Surrogate-model predictions (not first-principles results)

When a-Ga<sub>0.8</sub>Si<sub>0.2</sub>O<sub>1.16</sub>N<sub>0.29</sub> on a Si substrate is calculated with ML-r2SCAN with hybrid band edges (remark: a learned potential made the glass; this method failed a lab check), the conduction band offset of Ga<sub>0.8</sub>Si<sub>0.2</sub>O<sub>1.16</sub>N<sub>0.29</sub> with respect to Si is -0.15 eV.
We ran ML-r2SCAN with hybrid band edges on a-Sc<sub>0.8</sub>Al<sub>0.2</sub>O<sub>1.5</sub> on a Si<sub>3</sub>Ge substrate (remark: a learned potential made the glass; this method failed a lab check) and found that its conduction band offset of Sc<sub>0.8</sub>Al<sub>0.2</sub>O<sub>1.5</sub> with respect to Si<sub>3</sub>Ge is 1.97 eV.
We ran ML-r2SCAN with hybrid band edges on a-Hf<sub>0.6</sub>Ta<sub>0.4</sub>O<sub>2.2</sub> on a 1L-WS<sub>2</sub> substrate (remark: a learned potential made the glass; this method failed a lab check) and found that its conduction band offset of Hf<sub>0.6</sub>Ta<sub>0.4</sub>O<sub>2.2</sub> with respect to WS<sub>2</sub> is 1.26 eV.
We ran ML-r2SCAN with hybrid band edges on a-LaO<sub>0.6</sub>N<sub>0.6</sub> on a Ga<sub>2</sub>AsSb substrate (remark: a learned potential made the glass; this method failed a lab check) and found that its conduction band offset of La<sub>1</sub>O<sub>0.6</sub>N<sub>0.6</sub> with respect to Ga<sub>2</sub>AsSb is 1.02 eV.
We ran ML-r2SCAN with hybrid band edges on a-YO<sub>0.33</sub>N<sub>0.78</sub> on a GaN substrate (remark: a learned potential made the glass; this method failed a lab check) and found that its conduction band offset of Y<sub>1</sub>O<sub>0.33</sub>N<sub>0.78</sub> with respect to GaN is 0.20 eV.
We ran ML-r2SCAN with hybrid band edges on a-MgO<sub>0.73</sub>N<sub>0.18</sub> on a 1L-MoTe<sub>2</sub> substrate (remark: a learned potential made the glass; this method failed a lab check) and found that its conduction band offset of Mg<sub>1</sub>O<sub>0.73</sub>N<sub>0.18</sub> with respect to MoTe<sub>2</sub> is 1.75 eV.
When a-Ga<sub>0.9</sub>Zn<sub>0.1</sub>O<sub>1.45</sub> on a 4H-SiC substrate is calculated with ML-r2SCAN with hybrid band edges (remark: a learned potential made the glass; this method failed a lab check), the conduction band offset of Ga<sub>0.9</sub>Zn<sub>0.1</sub>O<sub>1.45</sub> with respect to 4H-SiC is -1.11 eV.
When amorphous Si0.9Sc0.1O1.95 on InP is calculated with ML-r2SCAN with hybrid band edges (remark: a learned potential made the glass; this method failed a lab check), the conduction band offset of Si<sub>0.9</sub>Sc<sub>0.1</sub>O<sub>1.95</sub> with respect to InP is 4.44 eV.